# Learned estimates of DFT results for known or invented materials (not calculations)

[ML-RPBE] ZrBe₂C₂ (10-13) surface (#164): E_ads(O) from RPBE = -0.43 eV
[ML-RPBE] Sm2Ir15In2 (R-3m), (0001) surface: E_ads(H) from RPBE = -0.51 eV
[ML-RPBE] Ba₂TaCo₃Ni₁₇ (0001) surface (#187): E_ads(H) from RPBE = -0.45 eV
[an ML model of the study of adsorption in HSE06 (starting from r²SCAN's structures)] Li₂NiGe (100) surface (#216): HSE06-calculated hydrogen adsorption energy ΔE_H = -0.58 eV
[ML-r2SCAN] ZrTaC (Pmmn), (001) surface: DFT-r2SCAN adsorption energy of atomic hydrogen = -1.11 eV
[ML-RPBE] Y3As2Mn (P-3m1), (10-12) surface: E_ads(H) from RPBE = -0.62 eV
[ML-r2SCAN] Zr₉V₄Si (10-10) surface (#194): DFT-r2SCAN adsorption energy of atomic fluorine = -3.10 eV
[an ML model of the study of adsorption in HSE06 (starting from r²SCAN's structures)] HfCu₂Ga₂ (103) surface (#139): HSE06-calculated sulfur adsorption energy ΔE_S = -2.07 eV
[ML-r2SCAN] Fe₃Ru₂ (0001) surface (#166): DFT-r2SCAN adsorption energy of atomic oxygen = -0.56 eV
[an ML model of the study of adsorption in HSE06 (starting from r²SCAN+rVV10's structures)] Nb₂Pb₃O₁₀ (110) surface (#223): adsorption energy E_ads of CO calculated with the HSE06 hybrid functional = -0.63 eV
[an ML model of the study of adsorption in HSE06 (starting from r²SCAN's structures)] La2Ni2Bi (Cmmm), (111) surface: HSE06-calculated chlorine adsorption energy ΔE_Cl = -2.32 eV
[ML-RPBE] YPdPtH₂ (10-12) surface (#194): E_ads(N) from RPBE = 0.17 eV
[an ML model of the study of adsorption in HSE06+D4 (starting from r²SCAN's structures)] kotoite-type Cd₃(BO₃)₂ (101) surface: E_ads of CO (HSE06+D4) = -0.45 eV
[an ML model of the study of adsorption in HSE06 (starting from r²SCAN's structures)] As₂O₃ (001) surface (#56): adsorption energy E_ads of H₂O calculated with the HSE06 hybrid functional = -0.36 eV
[ML-RPBE] Mn₂SiB (210) surface (#62): E_ads(C) from RPBE = 2.08 eV
[ML-RPBE] Sc4ZrRu3 (I4/mmm), (100) surface: E_ads(H) from RPBE = -0.98 eV